The (001) surface of Si3Ge2PbC2N4O3 (C2/c) was studied in ML-r2SCAN, where its surface formation energy equals 0.57 J m⁻².
Within ML-r2SCAN, the Na4RbCsAs2 (01-15) surface (R-3m) is found to have a surface formation energy of 0.29 J m⁻².
Within ML-r2SCAN+rVV10, the Au4AlN5 (10-14) surface (R3m) is found to have a surface formation energy of 1.03 J m⁻².
Within ML-r2SCAN, the PbAgCs2 (122) surface (P4_2/m) is found to have a surface formation energy of 0.17 J m⁻².
Within ML-r2SCAN, the ZrNa2GeO5 (100) surface (P2_1/c) is found to have a surface formation energy of 0.89 J m⁻².
the Ag2SrGeSe2S2 (20-1) surface (C2) was studied in ML-r2SCAN, where its surface formation energy equals 0.38 J m⁻².
The (30-1) surface plane of lithium indium ditelluride (LiInTe2) (C2) was studied in ML-r2SCAN, where its surface formation energy equals 0.34 J m⁻².
The (100) surface of Mg9Zn8Cu3SiGe3 (P-4m2) was studied in ML-r2SCAN, where its surface formation energy equals 0.96 J m⁻².